Estimates for ideal, clean interfaces

{"formula": "cerium (001)/N-terminated molybdenum mononitride (11−20)", "xc": "surrogate r²SCAN+rVV10", "remark": "this method has passed no lab check, and failed one on pairs that react", "interfacial cleavage energy [J/m^2]": 3.5}
{"formula": "FeAl6 (001) [Cmcm]/Y5Si3 (10-10) [P6_3/mcm] junction", "xc": "surrogate r²SCAN+rVV10", "work of separation (WoS) [J/m^2]": 2.6}
{"formula": "lead (001)/Al-terminated Ti2AlC (0001)", "xc": "surrogate r²SCAN+rVV10", "remark": "this method has passed no lab check, and failed one on pairs that react", "interfacial cleavage energy [J/m^2]": 1.2}
{"formula": "Cmcm BaPd(111) on P-6m2 LiPd(10-11)", "xc": "surrogate r²SCAN+rVV10", "work of separation (WoS) [J/m^2]": 1.5}